Neural-network predictions for real and hypothetical materials (not first-principles results):

| compound | symmetry | theory | result |
|---|---|---|---|
| YTi15Ni3Ag13Sn | No. 123 | ML-r²SCAN | spin polarisation of the current -5 % |
| HfHSeF | No. 2 | ML-HSE06 | bandgap calculated with spin–orbit coupling (SOC) 2.72 eV |